Estimates for ideal, clean interfaces

Zr3O(0001) (R-3c) on a LiO(0001) (P63/mmc) substrate / estimated r²SCAN+rVV10 (remark: this method failed a lab check: work of separation) / separation work: 11.33 J m⁻²
Ir(110) (Fm-3m) on a LaCu2(0001) (P6/mmm) substrate / estimated r²SCAN+rVV10 / separation work: 4.72 J m⁻²
NiAl(110) (Pm-3m) on a Ru(0001) (P63/mmc) substrate / estimated r²SCAN+rVV10 / separation work: 4.6 J m⁻²
V(110) (Im-3m) on a PbTe(100) (Fm-3m) substrate / estimated r²SCAN+rVV10 (remark: this method failed a lab check: work of separation) / separation work: 2.33 J m⁻²
Pa(110) (I4/mmm) on a Ta(100) (Im-3m) substrate / estimated r²SCAN+rVV10 / separation work: 4.01 J m⁻²
Pt2Si3(10-10) (P63/mmc) on a Sb2Se3(100) (Pnma) substrate / estimated r²SCAN+rVV10 (remark: this method failed a lab check: work of separation) / separation work: 0.77 J m⁻²
ScAs(100) (Fm-3m) on a K2Se(110) (Fm-3m) substrate / estimated r²SCAN+rVV10 (remark: this method failed a lab check: work of separation) / separation work: 0.54 J m⁻²
LaZn(100) (Pm-3m) on an In(110) (I4/mmm) substrate / estimated r²SCAN+rVV10 / separation work: 1.91 J m⁻²
Cu2GeTe3(101) (Imm2) on a Sr(0001) (P63/mmc) substrate / estimated r²SCAN+rVV10 / separation work: 1.61 J m⁻²
RbHoSe2(10-14) (R-3m) on a LaCuO2(11-20) (R-3m) substrate / estimated r²SCAN+rVV10 / separation work: 0.63 J m⁻²
AlAs(111)A (F-43m) on a SrIn2P2(0001) (P63/mmc) substrate / estimated r²SCAN+rVV10 / separation work: 1.2 J m⁻²
P4/mmm Ba2Nb5O9(001) on I-42d AgInSe2(101) / estimated r²SCAN+rVV10 (remark: this method failed a lab check: work of separation) / separation work: 1.09 J m⁻²
VH2(111) (Fm-3m) on an YNi2(110) (Fd-3m) substrate / estimated r²SCAN+rVV10 / separation work: 2.96 J m⁻²
Ti2Se(010) (Pnnm) on an InN(10-10) (P63mc) substrate / estimated r²SCAN+rVV10 (remark: this method failed a lab check: work of separation) / separation work: 2.93 J m⁻²
P-3m1 ZrTe2(0001) on P21212 Pd7Se4(010) / estimated r²SCAN+rVV10 / separation work: 1 J m⁻²
MoP(10-10) (P-6m2) on an Y2BiO2(101) (I4/mmm) substrate / estimated r²SCAN+rVV10 / separation work: 1.32 J m⁻²
Fm-3m Ag(100) on P4/nmm NdOCl(001) / estimated r²SCAN+rVV10 (remark: this method failed a lab check: work of separation) / separation work: 0.45 J m⁻²
R-3m MgAl2Se4(0001) on C2/m Zn2V2O7(110) / estimated r²SCAN+rVV10 / separation work: 0.27 J m⁻²
MoO2(010) (P21/c) on a NbIr3(111) (Pm-3m) substrate / estimated r²SCAN+rVV10 / separation work: 2.78 J m⁻²
Zr3AlN(001) (Cmcm) on a Zr(10-11) (P63/mmc) substrate / estimated r²SCAN+rVV10 / separation work: 3.88 J m⁻²
ThP(100) (Fm-3m) on a LiF(100) (Fm-3m) substrate / estimated r²SCAN+rVV10 (remark: this method failed a lab check: work of separation) / separation work: 0.59 J m⁻²
SeO2(100) (P42/mbc) on a TeO3(0001) (R-3c) substrate / estimated r²SCAN+rVV10 / separation work: 0.82 J m⁻²
Sn(100) (I41/amd) on a GaSb(111)A (F-43m) substrate / estimated r²SCAN+rVV10 (remark: this method failed a lab check: work of separation) / separation work: 0.73 J m⁻²
CaBr2(010) (Pnnm) on a GaN(110) (F-43m) substrate / estimated r²SCAN+rVV10 / separation work: 0.95 J m⁻²
Fm-3m Ag(110) on I4/mmm Sr4As2O(001) / estimated r²SCAN+rVV10 (remark: this method failed a lab check: work of separation) / separation work: 1.06 J m⁻²
I4/m Ti5Te4(110) on Pnma Ca2Si(001) / estimated r²SCAN+rVV10 (remark: this method failed a lab check: work of separation) / separation work: 0.81 J m⁻²
TiSe2(0001) (P-3m1) on a NbB2(10-11) (P6/mmm) substrate / estimated r²SCAN+rVV10 / separation work: 0.69 J m⁻²
Ta3AlC2(0001) (P63/mmc) on a CdSiAs2(110) (I-42d) substrate / estimated r²SCAN+rVV10 (remark: this method failed a lab check: work of separation) / separation work: 2.92 J m⁻²
Pd(110) (Fm-3m) on a Mo(100) (Im-3m) substrate / estimated r²SCAN+rVV10 / separation work: 5.22 J m⁻²
Pm-3m CuAu3(110) on P-4m2 Si3Ge(112) [diamond structure (110)] / estimated r²SCAN+rVV10 (remark: this method failed a lab check: work of separation) / separation work: 2.69 J m⁻²
R-3c ScBO3(10-14) on I-42d SiO2(100) / estimated r²SCAN+rVV10 / separation work: 2.29 J m⁻²
KI(100) (Fm-3m) on a CaMgC2O6(10-14) (R-3) substrate / estimated r²SCAN+rVV10 / separation work: 0.38 J m⁻²